Y2La3InAl4 (P-4m2) by ML-r2SCAN → C12 37 GPa
SiMg2Pt3 (P-3m1) by ML-r2SCAN → absorptive part of the interband relative permittivity at 5 eV 5.86
Mg(NH3)2(MnH4)2 (Pbcn) by ML-r2SCAN+rVV10 → m_h* along c 6.1 m_0
Sr3MgIn4Ag (C2221) by ML-r2SCAN → bare intraband plasma frequency ħω_p 2.72 eV
Y2Mg4MnTe5Se3 (Cm) by ML-r2SCAN → longitudinal wave velocity 3.99 km s⁻¹
Ca2WO5 (P21/c), (010) slab, from the bulk band edges by ML-HSE06 → electron affinity (EA) 3.17 eV
VFe6 (R-3m) by ML-r2SCAN → v_m 3.63 km s⁻¹
MoCaTe4 (P1) by ML-r2SCAN+U → hydrostatic pressure coefficient of the energy gap -88 meV/GPa
BaSi4HC4 (Amm2) by ML-r2SCAN → C11 332 GPa
K2UO4 (I-42m) by ML-r2SCAN → vibrational free energy F_vib at T = 50 K 47.7 meV per atom
VCu3Si8P12 (P1) by ML-r2SCAN + SOC → energy separation of the spin-split conduction bands 0.2 meV
Y6Sn2BiTe3 (Fmm2) by ML-r2SCAN+rVV10 → hydrostatic bulk modulus 61 GPa
PtNiGa2 (Cmcm) by ML-r2SCAN → ratio of absorption cross-section to particle volume for a small sphere suspended in water at wavelengths of 700 to 1350 nm 6.06 μm²/μm³
CdSbS2Br (C2/m), temp. 300 K by ML-r2SCAN+rVV10 → lattice thermal conductivity 1.02 W/m·K
CdBeSe2 (Pna21) by ML-r2SCAN → electron Fröhlich parameter α_e 0.52
Sn2O(SO4) (ditin(II) oxide sulfate) (P-421c), Br_O center, in the growth limit that most favours this defect by ML-r2SCAN with HSE06 band edges (remark: further charges may be stable) → defect formation energy at the valence band maximum (q = 0) 2.05 eV
NaBiPb2F8 (I4/mmm) by ML-r2SCAN shifted to the HSE06 gap → Abbe no. 36.8
KYMo2O8 (P-1) by ML-r2SCAN → hydrostatic pressure coefficient of the energy gap -18 meV/GPa
GaSb0.75As0.25–Al0.25In0.75P heterointerface, (001) orientation, at the in-plane lattice constant of Ge by ML-HSE06 + SOC → predicted energy gap of GaAs0.25Sb0.75 0.64 eV
RbVP2O7 (rubidium vanadium(III) pyrophosphate) (P21/c) by ML-r2SCAN+U → predicted band gap volume deformation potential 0.07 eV
SrY2Tl6F14 (Ibam) by ML-r2SCAN shifted to the HSE06 gap → refractive index n (λ → ∞) 1.76
YZnPO (R-3m) by ML-r2SCAN → frequency of the uppermost LO branch as q → 0 559 cm-1
P21/m Pt6Si5(001) on C2/c Pd5B2(100) by ML-r2SCAN+rVV10 → work function difference (Pt6Si5 minus Pd5B2) 0.45 eV
BaRhGa3Sn (Pmma) by ML-r2SCAN → Young's modulus (Y) 72 GPa